Within ML-r2SCAN+rVV10, a platinum(110) contact to monolayer molybdenum diselenide is found to have an unrelaxed separation energy per unit area of 1.5 J/m2.
Within ML-r2SCAN+rVV10, monolayer arsenene on Pb(111) is found to have an unrelaxed separation energy per unit area of 0.4 J/m2.
a nickel(100) contact to monolayer platinum ditelluride was studied in ML-r2SCAN+rVV10, where its unrelaxed separation energy per unit area equals 1.9 J/m2.
Within ML-r2SCAN+rVV10, an osmium(0001) contact to monolayer tin monoxide is found to have an unrelaxed separation energy per unit area of 2.0 J/m2.
a tantalum nitride (100) contact to monolayer palladium diselenide was studied in ML-r2SCAN+rVV10, where its unrelaxed separation energy per unit area equals 3.7 J/m2.
Within ML-r2SCAN+rVV10, an AuIn2(111) contact to monolayer hafnium diselenide is found to have an unrelaxed separation energy per unit area of 0.5 J/m2.
a tantalum nitride (100) contact to monolayer tin monoxide was studied in ML-r2SCAN+rVV10, where its unrelaxed separation energy per unit area equals 1.6 J/m2.
an iron(100) contact to monolayer α-In2Se3 (tetrahedral indium down) was studied in ML-r2SCAN+rVV10, where its unrelaxed separation energy per unit area equals 4.3 J/m2.
a hafnium ditelluride contact to monolayer h-BN was studied in ML-r2SCAN+rVV10, where its unrelaxed separation energy per unit area equals 0.2 J/m2.
Within ML-r2SCAN+rVV10, monolayer SnO on Mg(10-10) is found to have an unrelaxed separation energy per unit area of 0.4 J/m2.
a nickel ditelluride contact to monolayer molybdenum diselenide was studied in ML-r2SCAN+rVV10, where its unrelaxed separation energy per unit area equals 0.3 J/m2.
Within ML-r2SCAN+rVV10, a PdBi2 contact to monolayer h-BN is found to have an unrelaxed separation energy per unit area of 0.3 J/m2.
Within ML-r2SCAN+rVV10, monolayer PtSe2 on Sb(0001) is found to have an unrelaxed separation energy per unit area of 0.3 J/m2.
Within ML-r2SCAN+rVV10, a gold(110) contact to monolayer bismuth oxybromide is found to have an unrelaxed separation energy per unit area of 0.5 J/m2.
a tungsten(110) contact to monolayer gallium telluride was studied in ML-r2SCAN+rVV10, where its unrelaxed separation energy per unit area equals 1.3 J/m2.
Within ML-r2SCAN+rVV10, monolayer phosphorene on NbN(100) is found to have an unrelaxed separation energy per unit area of 1.6 J/m2.
a tungsten(110) contact to monolayer tin monoxide was studied in ML-r2SCAN+rVV10, where its unrelaxed separation energy per unit area equals 1.9 J/m2.
Within ML-r2SCAN+rVV10, a gold(110) contact to monolayer WSi2N4 is found to have an unrelaxed separation energy per unit area of 0.5 J/m2.
a magnesium(0001) contact to monolayer zirconium triselenide was studied in ML-r2SCAN+rVV10, where its unrelaxed separation energy per unit area equals 1.6 J/m2.
Within ML-r2SCAN+rVV10, monolayer MoSe2 on Bi(0001) is found to have an unrelaxed separation energy per unit area of 0.3 J/m2.
an aluminum(100) contact to monolayer tin diselenide was studied in ML-r2SCAN+rVV10, where its unrelaxed separation energy per unit area equals 5.9 J/m2.
a Ta2Se contact to monolayer hafnium diselenide was studied in ML-r2SCAN+rVV10, where its unrelaxed separation energy per unit area equals 0.4 J/m2.
a gold(100) contact to monolayer platinum ditelluride was studied in ML-r2SCAN+rVV10, where its unrelaxed separation energy per unit area equals 1.1 J/m2.
a zirconium carbide (100) contact to monolayer WSSe (Se side down) was studied in ML-r2SCAN+rVV10, where its unrelaxed separation energy per unit area equals 0.5 J/m2.